## YCa5B9O20 (space group Imma, no. 74)
ML-r2SCAN meta-GGA results
electron effective mass: 0.67 m_e